Hf7MgPS (space group Amm2) | ML-r2SCAN | C44 66.5 GPa
Cr3 Se2 Te2 (space group C2/m, no. 12) | ML-r2SCAN | product of resistivity and mean free path 46.9 ×10⁻¹⁶ Ω m²
Ca1 La2 O6 Sn1 (space group R3, no. 146) | ML-r2SCAN | average acoustic velocity 3.30 km s⁻¹
Cu1 H10 N2 O6 Th7 (space group P-1, no. 2) | ML-r2SCAN+rVV10 shifted to the HSE06 gap | long-wavelength refractive index 2.44
Rb2CuBr4 (space group Pnma) | ML-r2SCAN+rVV10 | net spin moment 0.001 μ_B/atom
YMgZrGa4Rh7 (space group R-3) | ML-r2SCAN | interband contribution to ε_2 at 1.5 eV 23.9
VH28C27N5O10 (space group R3, no. 146) | ML-r2SCAN+rVV10 | VB1–VB2 splitting in the spin channel of the VBM 0.108 eV
C1 Li1 Mn1 Y2 (space group P4/mmm, no. 123) | ML-r2SCAN | maximum local spin magnetic moment μ_spin within a sphere 3.02 μB